| Crystal | Symmetry | Case | Theory | Result |
|---|---|---|---|---|
| Pd8Ga2Te | C2/m | (001) surface | ML-RPBE | hydrogen adsorption energy calculated with the RPBE functional -0.20 eV |
| (210) IrNiGe2 surface | Pmc2_1, orthorhombic | - | an ML model of the study of adsorption in HSE06+D4 (starting from r2SCAN's structures) | HSE06-D4 Ead of F -0.63 eV |
| Os2MnSi | I4/mmm | (114) surface | ML-RPBE | hydrogen adsorption energy calculated with the RPBE functional -0.62 eV |
| (112) Pt6Ir2Ni3CuGa8Al4 surface | P4mm, tetragonal | - | an ML model of the study of adsorption in HSE06 (starting from r2SCAN's structures) | H adsorption energy (HSE06) -0.67 eV |
| Sr2Ca6Ir | Fm-3m | (110) surface | ML-RPBE | carbon adsorption energy calculated with the RPBE functional 2.59 eV |
| SnV2O6 | P321 | (02-21) surface | an ML model of the study of adsorption in HSE06 (starting from r2SCAN's structures) | energy of adsorption of NH3 from the Heyd–Scuseria–Ernzerhof (HSE06) functional -1.12 eV |
| (20-21) Fe6ZrGe6 surface | P6/mmm, hexagonal | - | ML-RPBE | OH adsorption energy (RPBE) -0.75 eV |
| (100) Mo2Ba3O8 surface | C2/c, monoclinic | - | ML-RPBE | nitrogen adsorption energy calculated with the RPBE functional 0.87 eV |
| (010) PdY3Si3 surface | C2/m, monoclinic | - | an ML model of the study of adsorption in HSE06+D4 (starting from r2SCAN's structures) | ΔE_ads(OH) at the HSE06-D4 level -2.36 eV |
| platinum silicide (PtSi) | P2_13, cubic | (100) face | ML-r2SCAN meta-GGA | fluorine adsorption energy calculated with the r²SCAN functional -1.24 eV |
| (100) Ga3Rh7 surface | P2_1/m, monoclinic | - | ML-r2SCAN meta-GGA | hydrogen adsorption energy calculated with the r²SCAN functional -0.50 eV |
| (001) PtHf3N surface | Pnma, orthorhombic | - | ML-r2SCAN meta-GGA | r2SCAN-calculated adsorption energy E_ads for NH3 -1.35 eV |
| lanthanum phosphide (LaP) | Fm-3m, cubic | (100) face | ML-RPBE | oxygen adsorption energy calculated with the RPBE functional 0.17 eV |
| magnesium germanide (Mg2Ge) | Pnma, orthorhombic | (100) face | ML-r2SCAN meta-GGA | fluorine adsorption energy calculated with the r²SCAN functional -2.27 eV |
| (111) Ru3Nb surface | Pm-3m, cubic | - | ML-RPBE | sulfur adsorption energy calculated with the RPBE functional -2.40 eV |
| BaPdZn | P63/mmc | (0001) surface | an ML model of the study of adsorption in HSE06 (starting from r2SCAN's structures) | H adsorption energy (HSE06) -0.39 eV |
| Ba3La6Ni4Ir2O24 | P63/mmc | (11-21) surface | ML-RPBE | hydrogen adsorption energy calculated with the RPBE functional -1.73 eV |
| (110) InTi4Te5 surface | I4/mmm, tetragonal | - | ML-r2SCAN meta-GGA | fluorine adsorption energy calculated with the r²SCAN functional -2.17 eV |
| (001) Tm2BaSe4 surface | Pnma, orthorhombic | - | an ML model of the study of adsorption in HSE06 (starting from r2SCAN's structures) | O adsorption energy (HSE06) 1.04 eV |
| (221) CdMg3Te4 surface | P-43m, cubic | - | ML-r2SCAN meta-GGA | r2SCAN-calculated adsorption energy E_ads for CO -0.54 eV |
| Ca2Ga2O5 | Pmmn | (001) surface | an ML model of the study of adsorption in HSE06+D4 (starting from r2SCAN's structures) | HSE06-D4 Ead of F 0.91 eV |
| (001) Co7CaSi3 surface | P4/nmm, tetragonal | - | ML-RPBE | hydrogen adsorption energy calculated with the RPBE functional -0.21 eV |
| (111) Co2CaB2 surface | Fddd, orthorhombic | - | ML-RPBE | hydrogen adsorption energy calculated with the RPBE functional -0.78 eV |
| (100) Mg3PrB surface | P4mm, tetragonal | - | ML-BEEF-vdW, on RPBE's structures | O adsorption energy (BEEF-vdW) -2.66 eV |